- orthorhombic Pr2TeS2(100) surface [Pnma]: ML-r²SCAN (remark: 4f levels left out) ionization potential 5.60 eV
- fcc Pb(111) deposited on tetragonal Pr2O2Te(101), lattice match 2: ML-r2SCAN+rVV10 with HSE06 band edges (remark: this method failed a lab check; 4f levels left out) electron Schottky barrier 1.38 eV
- trigonal Mg2GeS4 [P-3]: ML-r²SCAN incompressibility 49.0 GPa
- monoclinic BaPd2S4 [P21/m], nitrogen substitutional on sulfur: ML-HSE06 (remark: further charges may be stable) acceptor ionization energy (0/1−) 1.71 eV